Estimated by a model fitted to DFT

1. diamond cubic Si (Fd-3m, no. 227), H_Si–Ag_Si center: ML-predicted hybrid DFT (HSE06) binding energy (positive if they attract) (Ag_Si(+1) + H_Si(-1) → Ag_Si–H_Si(0)) 1.8 eV
2. alpha-Al2O3 (R-3c, no. 167), Mg_Al–Be_Al center: ML-predicted hybrid DFT (HSE06) binding energy (positive if they attract) (Be_Al(+2) + Mg_Al(0) → Be_Al–Mg_Al(+2)) 0.5 eV
3. ferroelectric orthorhombic HfO2, Cu_i–As_Hf center: estimated hybrid DFT (HSE06) binding energy (positive if they attract) (Fermi level at mid-gap) 0.52 eV
4. wurtzite GaN (P63mc), Ta on Ga's site next to Zn on Ga's site: ML-estimated hybrid DFT (HSE06) binding energy (positive if they attract) (Ta_Ga(+1) + Zn_Ga(-1) → Ta_Ga–Zn_Ga(0)) 0.65 eV
5. wurtzite ZnO, Li_Zn–C_Zn center: ML-hybrid DFT (HSE06) binding energy (positive if they attract) (C_Zn(+2) + Li_Zn(-1) → C_Zn–Li_Zn(+1)) 1.33 eV
6. 4H-SiC, Li_C–Al_Si center: ML-estimated hybrid DFT (HSE06) binding energy (positive if they attract) (between neutral defects) 1.98 eV
7. 2H-MoS2 (P63/mmc, no. 194), Li_Mo–B_Mo center: ML-estimated hybrid DFT (HSE06) binding energy (positive if they attract) (B_Mo(-1) + Li_Mo(0) → B_Mo–Li_Mo(-1)) 1.28 eV
8. hexagonal La2O3 (P-3m1), Mg on La's site next to Zr on La's site: ML-hybrid DFT (HSE06) binding energy (positive if they attract) (Mg_La(+1) + Zr_La(+1) → Mg_La–Zr_La(+2)) 0.4 eV
9. bixbyite In2O3, S_O–C_O center: estimated hybrid DFT (HSE06) binding energy (positive if they attract) (Fermi level at the conduction band's bottom) 0.86 eV
10. rutile SnO2 (P42/mnm), interstitial F next to interstitial Ni: surrogate hybrid DFT (HSE06) binding energy (positive if they attract) (Fermi level at the conduction band's bottom) 0.53 eV
11. diamond-cubic Ge, vanadium on a lattice site complexed with phosphorus on a lattice site: surrogate hybrid DFT (HSE06) binding energy (positive if they attract) (P_Ge(+1) + vanadium_Ge(-1) → P_Ge–vanadium_Ge(0)) 0.72 eV
12. cubic Sc2O3 (Ia-3, no. 206), Sn_Sc–N_O center: ML-hybrid DFT (HSE06) binding energy (positive if they attract) (between neutral defects) 3.55 eV
13. low quartz (SiO2), Li_i–C_Si center: ML-estimated hybrid DFT (HSE06) binding energy (positive if they attract) (between neutral defects) 1.89 eV
14. zincblende InP, Zr_In–B_In center: estimated hybrid DFT (HSE06) binding energy (positive if they attract) (Fermi level at the conduction band's bottom) -0.02 eV
15. diamond (C), N_i–As_C center: surrogate hybrid DFT (HSE06) binding energy (positive if they attract) (As_C(+1) + N_i(-1) → As_C–N_i(0)) 1.54 eV
16. HfZrO4 (Pc, no. 7), H_i–Fe_i center, alloy in an ordered configuration: ML-estimated hybrid DFT (HSE06) binding energy (positive if they attract) (Fermi level at mid-gap) -0.11 eV
17. BN (F-43m, no. 216), v_B–Na_B center: ML-estimated hybrid DFT (HSE06) binding energy (positive if they attract) (Na_B(-1) + v_B(0) → Na_B–v_B(-1)) 2.92 eV
18. anatase TiO2, interstitial vanadium atom complexed with an interstitial potassium atom: ML-predicted hybrid DFT (HSE06) binding energy (positive if they attract) (K_i(+1) + vanadium_i(+1) → K_i–vanadium_i(+2)) 0.01 eV
19. 2H-WSe2, Ta_W–Si_W center: surrogate hybrid DFT (HSE06) binding energy (positive if they attract) (Si_W(0) + Ta_W(-1) + h⁺ → Si_W–Ta_W(0)) 0.1 eV
20. zincblende GaAs (F-43m, no. 216), Cu_i–Se_As center: ML-estimated hybrid DFT (HSE06) binding energy (positive if they attract) (Se_As(+1) + Cu_i(-1) → Se_As–Cu_i(0)) 0.58 eV
21. wurtzite AlN, Mn_Al–Li_Al center: ML-predicted hybrid DFT (HSE06) binding energy (positive if they attract) (Li_Al(0) + Mn_Al(+2) → Li_Al–Mn_Al(+2)) 0.47 eV
22. MgO (Fm-3m), Ti on Mg's site next to interstitial vanadium (V, which isn't a vacancy): surrogate hybrid DFT (HSE06) binding energy (positive if they attract) (Ti_Mg(0) + vanadium_i(0) → Ti_Mg–vanadium_i(0)) 0.92 eV
23. beta-Ga2O3 (C2/m, no. 12), Zr_Ga–As_Ga center: estimated hybrid DFT (HSE06) binding energy (positive if they attract) (between neutral defects) 0.21 eV
24. tetragonal GeO2, Ti_Ge–F_O center: estimated hybrid DFT (HSE06) binding energy (positive if they attract) (F_O(+1) + Ti_Ge(0) → F_O–Ti_Ge(+1)) 0.12 eV